crystal; theory; remark; work of separation [J m⁻²]
double-layer Hf5P2Se4; ML-r2SCAN+rVV10; this method failed a lab check; 0.386
double-layer MgZnAsBr; ML-r2SCAN+rVV10; this method failed a lab check; 0.266
double-layer GePHO3; ML-r2SCAN+rVV10; this method failed a lab check; 0.261
double-layer WS2; ML-r2SCAN+rVV10; this method failed a lab check; 0.344